Crystal, Functional, Remark, Electron barrier [eV]
ScNi₂(110) on top of cubic HfO₂(110), ML-r²SCAN+rVV10 with HSE06 band edges, this method failed a lab check, 1.40